{"formula": "Ca-Pt-Ag-Ga compound Ca2Pt3AgGa4", "sg": "P-4m2", "xc": "ML-r2SCAN", "formation energy [eV/atom]": -0.8}
{"formula": "Ru in Ni at 500 K", "xc": "ML-r2SCAN", "Gibbs energy of GB segregation [eV]": -0.2}
{"formula": "ScSe/AlGaN2(000-1) stack", "xc": "ML-r2SCAN with HSE06 band edges", "remark": "this method failed a lab check", "n-SBH [eV]": 1.4}
{"formula": "AlP0.875Sb0.125/Si0.5Ge0.40625Sn0.09375, coherently strained to (110)-oriented In0.32Ga0.68As", "xc": "ML-HSE06+SOC", "remark": "this method failed a lab check", "barrier height for electrons going from AlP0.875Sb0.125 to Si0.5Ge0.40625Sn0.09375 [eV]": 0.0}
{"formula": "Y-Mg-Bi compound YMgBi2", "sg": "P-1", "xc": "ML-r2SCAN+rVV10", "predicted energy band gap [eV]": 0.0}
{"formula": "Zn-Cr-W compound Zn4Cr3W9", "sg": "Immm", "xc": "ML-r2SCAN", "electrical resistivity at 300 K [μΩ-cm]": 38}
{"formula": "K4Bi15As5Se32", "sg": "P63", "xc": "ML-r2SCAN", "high-frequency dielectric constant ε_∞ (r2SCAN)": 11}
{"formula": "yttrium carbide (Y4C3)", "sg": "I-43d", "xc": "ML-r2SCAN", "predicted energy band gap [eV]": 0.8}
{"formula": "ScPSi2Te6(0001) surface", "sg": "P312", "xc": "ML-r2SCAN+rVV10", "ionization energy [eV]": 5.4}
{"formula": "silver bismuth terbium sulfide (Ag2BiTbS4)", "sg": "P2/m", "xc": "ML-r2SCAN", "remark": "without LO-TO splitting", "highest Γ-point phonon frequency [cm^-1]": 259}
{"formula": "MgGe2H3(001) surface", "sg": "Cmce", "xc": "ML-r2SCAN", "H adsorption energy (r2SCAN) [eV]": 0.1}
{"formula": "Be2InCN", "sg": "P63cm", "case": "(11-20) surface", "xc": "ML-r2SCAN", "ionization energy [eV]": 4.5}
{"formula": "monolayer PbI2 on a VS2 electrode", "xc": "ML-r2SCAN+rVV10", "unrelaxed W_sep [J/m^2]": 0.2}
{"formula": "amorphous SiHfON (26.3 at.% Si, 10.2 at.% Hf, 44.4 at.% O and 19 at.% N)", "xc": "ML-r2SCAN+rVV10", "remark": "a learned potential made the glass", "density [g/cm3]": 4.5}
{"formula": "Fe-B-La glass (12 at.% B and 12 at.% La, balance Fe)", "xc": "ML-r2SCAN", "remark": "a learned potential made the glass; the modulus is about 15% above a fully relaxed glass's", "Young's modulus of elasticity [GPa]": 96}
{"formula": "amorphous Si72Ni28 oxynitride with 30% N", "xc": "ML-r2SCAN", "remark": "a learned potential made the glass", "dielectric constant κ (static)": 6.6}
{"formula": "amorphous Si70La23Ti7 oxide", "xc": "an ML model of a learned potential", "density [g/cm3]": 3.2}
{"formula": "amorphous aluminum hafnium zirconium oxide (Hf/(Al+Hf+Zr) = 0.27, Zr/(Al+Hf+Zr) = 0.11)", "xc": "ML-r2SCAN+rVV10", "remark": "a learned potential made the glass", "Young's modulus of elasticity [GPa]": 153}
{"formula": "amorphous Al56Ta44 oxide", "xc": "ML-r2SCAN+rVV10", "remark": "a learned potential made the glass", "ΔE_f [eV/atom]": -3.1}
{"formula": "a-Al2O3 with a crystalline Pt3Tl metal gate", "xc": "ML-r2SCAN", "remark": "a learned potential made the glass", "rigid work of separation [J/m^2]": 0.8}
{"formula": "O solute in Pt at 400 K", "xc": "ML-r2SCAN", "Gibbs energy of GB segregation [eV]": -0.6}
{"formula": "tetragonal Ti2N(110)/orthorhombic BaGeO3(001) junction", "xc": "ML-r2SCAN+rVV10", "remark": "this method failed a lab check", "work of separation [J/m^2]": 1.9}
{"formula": "Al-Ru-Rh compound Al2RuRh", "sg": "Fm-3m", "xc": "ML-PBEsol", "shear modulus G [GPa]": 124}
{"formula": "MgFeCoAu", "sg": "Pmm2", "xc": "ML-r2SCAN", "unscreened plasma frequency [eV]": 5.3}
{"formula": "NaSbOF4", "sg": "C2/c", "xc": "ML-r2SCAN+rVV10", "m_h [m₀]": 11}
{"formula": "Cu2CdGeTe2Se2", "sg": "C2", "case": "V on Cu's site, in the growth that favours it most", "xc": "ML-r2SCAN+rVV10 with HSE06 band edges", "remark": "further charges may be stable", "defect formation enthalpy with the Fermi energy at midgap [eV]": 1.7}
{"formula": "amorphous Te-As-Se-Sb-Si (18 at.% As, 9 at.% Se, 7 at.% Sb and 7 at.% Si, balance Te)", "xc": "ML-r2SCAN+D3", "remark": "a learned potential made the glass", "predicted band gap E_g excluding band-tail states [eV]": 1.1}
{"formula": "scandium bismuth nitride (ScBiN2)", "sg": "Pbam", "xc": "ML-r2SCAN", "bulk elastic modulus [GPa]": 79}
{"formula": "Ru solute in Pd at 600 K", "xc": "ML-r2SCAN", "Gibbs energy of GB segregation [eV]": -0.2}
{"formula": "beryllium vanadium molybdenum oxide (BeV3MoO11)", "sg": "P1", "xc": "ML-r2SCAN+U and HSE06", "static dielectric constant": 13}
{"formula": "Fe4Ge3F24", "sg": "R-3", "xc": "ML-HSE06", "predicted energy band gap [eV]": 5.1}
{"formula": "Y7Cu12AsPt13", "sg": "I4mm", "xc": "ML-r2SCAN", "bulk elastic modulus [GPa]": 148}